Sc2C (discandium carbide) in R3m, rhombohedral; ML-DFT (r2SCAN); minimum plasma energy ħω_p 1.01 eV